A fitted model's guesses for possibly hypothetical materials (not first-principles results).

a-Sb<sub>22</sub>Se<sub>61</sub>Si<sub>17</sub> by ML-r2SCAN with HSE06's shift (remark: a learned potential made the glass; this method failed a lab check) -> predicted Tauc gap 1.8 eV